At the ML-HSE06 level, a Se vacancy defect in O₁₀Sc₂Se₃ (P2₁/c) (remark: further charges may be stable) shows a (0/−1) CTL above the VBM of 2.80 eV.

At the ML-r2SCAN with HSE06 band edges level, an O vacancy defect in lanthanum aluminate (Pnma) (remark: further charges may be stable) shows a (0/−1) CTL above the VBM of 5.54 eV.

According to ML-HSE06, a S vacancy defect in ordered Mg₀.₈Cd₀.₂S (I4̄m2) (remark: further charges may be stable) has a (0/−1) CTL above the VBM of 3.82 eV.

According to ML-r2SCAN with HSE06 band edges, K substituting for Ba in Ba₄Ga₂O₇ (P2₁/c) (remark: further charges may be stable) has a (0/−1) CTL above the VBM of 1.05 eV.

According to ML-r2SCAN with HSE06 band edges, interstitial Sc in Sc2O3 (Ia-3) (remark: further charges may be stable) has a (0/−1) CTL above the VBM of 5.34 eV.

At the ML-HSE06 level, N substituting for O in Ca₇CdO₃₂Zr₁₂ (Cm) (remark: further charges may be stable) shows a (0/−1) CTL above the VBM of 1.85 eV.

At the ML-r2SCAN with HSE06 band edges level, Sb substituting for W in tungsten trioxide (P1̄) (remark: further charges may be stable) shows a (0/−1) CTL above the VBM of 0.95 eV.

At the ML-r2SCAN with HSE06 band edges level, Ga substituting for Sn in stannite-type silver zinc tin sulfide (remark: further charges may be stable) shows a (0/−1) CTL above the VBM of 0.10 eV.